Estimates for ideal, clean interfaces

1. cubic KBr(100)/trigonal SrSb₂O₆(10-12) interface: ML-predicted r2SCAN+rVV10 work of interfacial separation 0.41 J/m²
2. orthorhombic AuSn₄(110)/half-Heusler HoNiSb(110) interface: ML-predicted r2SCAN+rVV10 (remark: this method failed a lab check: work of separation) work of interfacial separation 1.5 J/m²
3. orthorhombic LiC(101)/orthorhombic MgSiN₂(100) interface: ML-predicted r2SCAN+rVV10 work of interfacial separation 1.37 J/m²
4. fcc Ni(100)/rhombohedral Sb(01-15) interface: ML-predicted r2SCAN+rVV10 work of interfacial separation 2.28 J/m²
5. bcc Li(110)/bcc Na(100) interface: ML-predicted r2SCAN+rVV10 work of interfacial separation 0.61 J/m²
6. pyrite-type PdSb₂(100)/hexagonal LaZn₅(0001) interface: ML-predicted r2SCAN+rVV10 work of interfacial separation 1.77 J/m²
7. P-3m1 HfS2(0001) on P63/mmc Sc2O2S(0001): ML-predicted r2SCAN+rVV10 work of interfacial separation 0.45 J/m²
8. MoSi2-type TaNi₂(110)/rhombohedral RbSmO₂(10-14) interface: ML-predicted r2SCAN+rVV10 (remark: this method failed a lab check: work of separation) work of interfacial separation 1.32 J/m²
9. cubic Co₂MnSi(110)/hexagonal Hf(10-11) interface: ML-predicted r2SCAN+rVV10 work of interfacial separation 4.27 J/m²
10. Fd-3m LaRh2(110) on P6/mmm YbSi2(10-11): ML-predicted r2SCAN+rVV10 work of interfacial separation 3.09 J/m²
11. fcc Au(111)/tetragonal Hf₂Si(101) interface: ML-predicted r2SCAN+rVV10 work of interfacial separation 3.56 J/m²
12. Sr(111)/LaInO₃(001) interface: ML-predicted r2SCAN+rVV10 (remark: this method failed a lab check: a work of adhesion's change between two substrates) work of separation (WoS) 2.33 J/m²
13. orthorhombic Rh₂S₃(010)/cubic MgRh₂O₄(110) interface: ML-predicted r2SCAN+rVV10 work of interfacial separation 2.18 J/m²
14. Pmmn CuTe(001) on Pm-3m TiTc(100): ML-predicted r2SCAN+rVV10 work of interfacial separation 2.11 J/m²
15. P63/mmc Mg(0001) on I4/m CsAgO(110): ML-predicted r2SCAN+rVV10 (remark: this method failed a lab check: work of separation) work of interfacial separation 0.58 J/m²
16. rock-salt PaAs(100)/tetragonal Cu₂S(101) interface: ML-predicted r2SCAN+rVV10 (remark: this method failed a lab check: work of separation) work of interfacial separation 1.33 J/m²
17. P63/mmc Ti2AlN(0001) on R-3c InF3(0001): ML-predicted r2SCAN+rVV10 (remark: this method failed a lab check: work of separation) work of interfacial separation 4.77 J/m²
18. hexagonal ZrNi₃(10-10)/cubic PbSe(111) interface: ML-predicted r2SCAN+rVV10 (remark: this method failed a lab check: work of separation) work of interfacial separation 2.07 J/m²
19. I-4 Ti3Ge(110) on Pm-3n Nb3Sn(100): ML-predicted r2SCAN+rVV10 work of interfacial separation 3.4 J/m²
20. hexagonal TaB₂(10-12)/orthorhombic LiC(011) interface: ML-predicted r2SCAN+rVV10 (remark: this method failed a lab check: work of separation) work of interfacial separation 1.96 J/m²
21. fcc Pt(111)/cubic HfO₂(110) interface: ML-predicted r2SCAN+rVV10 (remark: this method failed a lab check: work of separation) work of interfacial separation 1.66 J/m²
22. Pm-3m Ti3InN(111) on P63/mmc Hf(0001): ML-predicted r2SCAN+rVV10 work of interfacial separation 4.12 J/m²
23. C15 HfMo₂(110)/rutile RuO₂(101) interface: ML-predicted r2SCAN+rVV10 work of interfacial separation 4.95 J/m²
24. rutile RuO₂(110)/tetragonal YB₄(001) interface: ML-predicted r2SCAN+rVV10 work of interfacial separation 4.55 J/m²
25. W(110)/B-terminated ReB₂(0001) interface: ML-predicted r2SCAN+rVV10 (remark: this method has passed no lab check, and failed one on pairs that react) work of separation (WoS) 4.92 J/m²
26. Pm-3m YB6(111) on Im-3m V(100): ML-predicted r2SCAN+rVV10 work of interfacial separation 3.5 J/m²
27. Fm-3m Pb(111) on P213 CoSi(110): ML-predicted r2SCAN+rVV10 work of interfacial separation 1.59 J/m²
28. half-Heusler DyNiSb(110)/tetragonal AgLaOS(001) interface: ML-predicted r2SCAN+rVV10 work of interfacial separation 1.87 J/m²
29. hexagonal Ti(10-11)/ilmenite-type CaSnO₃(01-12) interface: ML-predicted r2SCAN+rVV10 (remark: this method failed a lab check: work of separation) work of interfacial separation 3.31 J/m²
30. tetragonal SnO₂(110)/trigonal HfSe₂(0001) interface: ML-predicted r2SCAN+rVV10 work of interfacial separation 0.31 J/m²
31. defect chalcopyrite ZnIn₂Te₄(100)/tetragonal AgInS₂(101) interface: ML-predicted r2SCAN+rVV10 work of interfacial separation 0.55 J/m²
32. α-Ti₃SiC₂(0001)/D03 LaMg₃(110) interface: ML-predicted r2SCAN+rVV10 work of interfacial separation 2.79 J/m²